Machine-learning estimates, not calculations

surrogate r2SCAN+rVV10 predicts that Pbcn dimolybdenum carbide (101)/P63/mmc magnesium (0001) has a work of interfacial separation of 2.76 J m-2.

surrogate r2SCAN+rVV10 gives P-3m1 dititanium oxide (10-10)/Cmcm Hf3AlN (001) a work of interfacial separation of 3.78 J m-2.